Surrogate-model predictions

compound, functional, remark, separation work [J/m2]
Pt2Te3 (0001)/LiF (100), ML-estimated r2SCAN+rVV10, this method failed a lab check: work of separation, 0.2